Q: What does ML-DFT (r2SCAN) give for Cu2Ti9Sc6P13 [P63/mcm, #193]?
A: The mean interband ε″ (800–2500 nm) is 34.6.

Task: estimate the ML-DFT (r2SCAN) result for Rh2ZnY [Fm-3m, #225].
Answer: mean interband ε″ (800–2500 nm) 29.2

Q: What does ML-DFT (r2SCAN) give for PdIrTa2 [P4/mmm, #123]?
A: The mean interband ε″ (800–2500 nm) is 31.1.

Q: What does ML-DFT (r2SCAN) give for Co2BaGe2 [C2/m, #12]?
A: The mean interband ε″ (800–2500 nm) is 24.1.